formula & symmetry & theory & result \\
\hline
CaYb4MgO8 & P-1 & ML-HSE06 & ε$_{∞}$ 3.56 \\
MgSiSe & R$\bar{3}$m & ML-r2SCAN and r2SCAN+rVV10 & ε$_{∞}$ 6.94 \\
CaMnTeSO$_{8}$ & P2$_{1}$ & ML-r2SCAN & ε$_{∞}$ 3.58 \\
La$_{3}$TiO$_{6}$ & P2$_{1}$/c & ML-HSE06 & ε$_{∞}$ 4.37 \\
ZnGeF$_{4}$ & P$\bar{1}$ & ML-r2SCAN & ε$_{∞}$ 2.80 \\
Bi2CoO3(SO4) & Pbcm & ML-HSE06 & ε$_{∞}$ 3.98 \\
Engel's salt (KMgH$_{9}$C$_{2}$O$_{10}$) & - & ML-HSE06, on the structure from r2SCAN & ε$_{∞}$ 2.18 \\
NaBaZrSbO$_{6}$ & F$\bar{4}$3m & ML-r2SCAN & ε$_{elec}$ from r2SCAN 4.03 \\
YBi$_{2}$O$_{4}$I & P2$_{1}$ & ML-HSE06 & ε$_{∞}$ 5.43 \\
Cs$_{2}$PbO$_{3}$ & Cmc2$_{1}$ & ML-r2SCAN & ε$_{∞}$ 3.66 \\
ScCoBSbO$_{6}$ & P$\bar{1}$ & ML-r2SCAN & ε$_{elec}$ from r2SCAN 4.54 \\
Ag$_{2}$BeSiSe$_{4}$ & I$\bar{4}$ & ML-r2SCAN & ε$_{elec}$ from r2SCAN 6.85 \\
AgBiS2 & R-3m & ML-HSE06 & ε$_{∞}$ 13.0 \\
LiAlSe2 & Pna21 & ML-r2SCAN & ε$_{∞}$ 4.52 \\
KSb(PO$_{4}$)$_{2}$ & P$\bar{3}$ & ML-HSE06 & ε$_{∞}$ 2.56 \\
NaCa$_{3}$La$_{3}$Cd$_{6}$As$_{6}$Se$_{5}$ & P3m1 & ML-HSE06 & ε$_{∞}$ 8.5 \\
C$_{6}$H$_{9}$NO$_{7}$S & P$\bar{1}$ & ML-r2SCAN & ε$_{elec}$ from r2SCAN 2.66 \\
strontium orthosilicate & I4/mmm & ML-HSE06 & ε$_{∞}$ 3.40 \\
iridium diarsenide & P2$_{1}$/c & ML-HSE06 & ε$_{∞}$ 16.2 \\
BaP & P$\bar{6}$2m & ML-HSE06 & ε$_{∞}$ 6.64 \\
HgGaHS & P2$_{1}$/c & ML-r2SCAN & ε$_{elec}$ from r2SCAN 7.48 \\
Sm8Tc7RuS28 & Cc & ML-HSE06 & ε$_{∞}$ 9.6 \\
Cs$_{2}$K$_{2}$Re$_{2}$AgF$_{13}$ & P$\bar{1}$ & ML-r2SCAN and HSE06 & ε$_{∞}$ 2.20 \\
CsRb$_{2}$Gd(AsO$_{4}$)$_{2}$ & C2 & ML-r2SCAN & ε$_{∞}$ 2.89 \\
Ba2ThPoO6 & R-3 & ML-r2SCAN & ε$_{∞}$ 4.81 \\
LiCdPS$_{4}$ & I$\bar{4}$ & ML-r2SCAN & ε$_{elec}$ from r2SCAN 4.54 \\
platinum dioxide & P4$_{2}$/m & ML-HSE06+D3 & ε$_{∞}$ 6.55 \\
K4CaMg3CdF14 & Pmc21 & ML-r2SCAN & ε$_{elec}$ from r2SCAN 2.07 \\
Ga$_{5}$As$_{3}$Te$_{3}$ & Cm & ML-r2SCAN & ε$_{elec}$ from r2SCAN 11.2 \\
cesium fluoride & Fm$\bar{3}$m & ML-r2SCAN & ε$_{elec}$ from r2SCAN 2.30 \\
Cd$_{3}$O$_{2}$Br$_{2}$ & Cmmm & ML-HSE06 & ε$_{∞}$ 4.23 \\
Ta₃CsFr₂Si₃S₁₅ & P1̄ & ML-HSE06 & ε$_{∞}$ 4.65 \\